CaTaBO<sub>5</sub> [C2/c] by ML-r²SCAN -> electronic permittivity by r2SCAN 3.93
LaBi<sub>4</sub>Fe<sub>5</sub>O<sub>15</sub> [P1] by ML-HSE -> electronic permittivity 5.98
(N<sub>2</sub>)SnF<sub>5</sub> [C2] by ML-HSE -> electronic permittivity 2.06
Al<sub>2</sub>GeS<sub>4</sub> [C2/m] by ML-HSE -> electronic permittivity 8.2
NaAg<sub>3</sub>HfTe<sub>4</sub> [P-43m] by ML-r²SCAN -> electronic permittivity 5.69
TlBH4 [F-43m] by ML-r²SCAN -> electronic permittivity 3.38
K<sub>2</sub>HfSi<sub>3</sub>S<sub>9</sub> [P6<sub>3</sub>/m] by ML-HSE -> electronic permittivity 4.26
strontium lanthanum gallate [I4mm] by ML-r²SCANh -> electronic permittivity 4.01